| formula | symmetry | system | functional | remark | formation energy for E_F in the middle of the band gap [eV] |
|---|---|---|---|---|---|
| Ga2O3 | #12 | Li_Ga, at the allowed chemical potentials that minimize its formation energy | ML-r²SCAN with HSE06 band edges | further charges may be stable | 3.21 |
| Zn2SiS4 | Pnma | interstitial S, in the growth that favours it most | ML-r²SCAN with HSE06 band edges | further charges may be stable | 1.82 |